A fitted model's guesses for possibly hypothetical materials (not first-principles results):

ML-r²SCAN run on (10-11)-oriented O6TiZr2 surface (P-31m) finished: surface formation energy = 0.97 J m⁻²
ML-r²SCAN run on (001)-oriented CuPd2Zn surface (P-1) finished: surface formation energy = 1.52 J m⁻²
ML-r²SCAN run on Zn2Mo3GaO8 (C2/m), (110) surface finished: surface formation energy = 1.60 J m⁻²
ML-HSE06 run on Ga2LaNi (R-3m) finished: estimated band gap = 0.00 eV
ML-r2SCAN+rVV10 run on Ag(111)/B-terminated ScB2(0001) interface (remark: this method failed a lab check) finished: reversible work per unit area to separate the interface into two free surfaces = 2.90 J m⁻²
ML-r²SCAN run on (0001)-oriented Mn4PtRh3 surface (R-3m) finished: WF = 4.30 eV
ML-r2SCAN+rVV10 run on Sr2ZnP2 (Cmc21), (130) surface finished: valence band maximum below the vacuum level = 3.23 eV
ML-r2SCAN with HSE06's shift run on amorphous Ti56La44 oxide (remark: a learned potential made the glass; this method failed a lab check) finished: estimated Tauc gap = 4.45 eV
ML-r2SCAN+rVV10 run on Ta(111)/monolayer HfS2 contact finished: unrelaxed W_sep = 2.43 J m⁻²
ML-r²SCAN run on Bi2K3NdO6 (P-3) finished: modulus of rigidity (G) = 20.2 GPa
ML-r2SCAN+U and HSE06 run on Co3Sn(PO4)4 (Pm) finished: static dielectric constant κ = 9.1
ML-RPBE run on (110)-oriented C15H12Br2O3 surface (P-1) finished: energy of hydrogen adsorption with the revised Perdew–Burke–Ernzerhof (RPBE) functional = 0.58 eV